A fitted model's guesses for real and hypothetical materials (not simulated directly)

1. V₃B₂/diamond(110) Schottky junction: ML-r2SCAN with HSE06 band edges (remark: this method failed a lab check) φ_Bn 4.22 eV
2. Au₂FePt₄Sn [No. 6], (010) facet: ML-DFT-r2SCAN γ_surf 1.23 J/m²
3. interface between Ti(0001) and TiO₂(101) (rutile structure): ML-r2SCAN+rVV10 with HSE06 band edges φ_Bn 0.38 eV
4. BaFeGaO₄ [No. 63]: ML-DFT-HSE06 predicted energy band gap 4.12 eV
5. Ag₄TeS₅ [No. 1]: ML-DFT-r2SCAN shear modulus 9.0 GPa
6. Sr₂PdO₄ [No. 55]: ML-DFT-r2SCAN m_e* 1.82 m₀
7. RhPdZnMg [No. 216]: ML-r2SCAN+rVV10 bulk modulus B 156 GPa
8. Ni₂Co₃ [No. 15], (201̄) facet: ML-DFT-r2SCAN WF 4.84 eV
9. C13H11Cl2N [P-1]: ML-DFT-HSE06 predicted energy band gap 3.95 eV
10. glassy 42In₂O₃·39Ga₂O₃·19B₂O₃: ML-DFT-r2SCAN (remark: a learned potential made the glass) ε(0) 12.2
11. stack with a mixed oxide of rubidium (75%) and lanthanum (25%) between amorphous SiO₂ and amorphous HfO₂: ML-DFT-r2SCAN (remark: a learned potential made the glass; this method failed a lab check; the HfO2 is largely crystalline) shift in threshold voltage -1.813 V
12. ZrTe₂ contact to MoSe₂ monolayer: ML-r2SCAN+rVV10 with HSE06 band edges (remark: this method failed a lab check) φ_Bn 1.16 eV